A fitted model's guesses

Formula, Space group, Method, Energy of the lowest plasmon mode [eV]
Y2Pt4Ga3Ge, P-4m2, ML-r²SCAN, 15.0